Estimates, from a fitted model

For each compound: ML-estimated highest phonon frequency [cm⁻¹]; ML-estimated heat of formation [eV atom⁻¹]; ML-estimated bulk modulus B [GPa]; ML-estimated thermal conductivity [W/(m K)]; ML-estimated linear expansion coefficient [10⁻⁶ K⁻¹]
R$\bar{3}$m TcNBr | 758 -0.32 41.2 15.2 16
CuPO$_{4}$ | 1179 -1.7 54 5.5 10
Fm$\bar{3}$m GdAs$_{0.9}$P$_{0.1}$ | 215 -1.6 81 3.44 11
Ce$_{0.91}$Fe$_{3.4}$Co$_{0.6}$Sb$_{11.97}$ | 263 -0.22 89 1.61 13
R$\bar{3}$ MnPS$_{1.4}$Se$_{1.6}$ | 568 -0.59 33.9 6.1 12
TaGaAs | 282 -0.47 145 10.8 9
I4/mmm YSn$_{2}$Pd$_{2}$ | 211 -0.8 103 22.0 14
Cmcm CaIr$_{0.78}$Rh$_{0.22}$O$_{3}$ | 694 -1.9 168 3.37 9
MnF$_{1.84}$H$_{0.16}$ | 697 -2.8 83 3.06 13
CaSi$_{3}$O$_{7}$ | 1132 -3.2 140 3.04 5.9
P21/c Y2BaSnO6 | 697 -3.2 140 2.53 8
Sm$_{7}$Br$_{16}$ | 177 -2.2 24.1 0.72 25
Cu$_{6}$Os$_{2}$SeN$_{6}$ | 732 0.23 135 4.83 10
GaRh2 | 253 -0.48 210 13.7 11
InP$_{0.76}$Sb$_{0.24}$ | 316 -0.28 63 9.2 4.9
LiFeF4 | 622 -2.8 61 3.87 17
CaIn$_{0.8}$Ga$_{0.2}$O$_{3}$ | 674 -2.5 144 3.11 11
NaLa(MoO$_{4}$)$_{2}$ | 906 -2.5 74 2.43 12
C$_{16}$H$_{8}$F$_{2}$Cs$_{2}$O$_{2}$ | 3380 -0.31 12.9 2.08 30
LaSI | 275 -2.2 37.2 1.03 17
Mg$_{0.3}$Cd$_{0.7}$Te | 250 -0.66 39.6 1.98 5.1
CsCa$_{2}$Ti$_{2}$InO$_{8}$ | 833 -3.0 90 1.45 11
YbRu2Si2 | 431 -0.8 152 17.4 9
MnPb$_{2}$WO$_{6}$ | 792 -1.8 110 1.50 10